Within ML-DFT-r2SCAN, In<sub>4</sub>NbCo<sub>5</sub> [P4/mmm] is found to have a shear modulus of 64 GPa.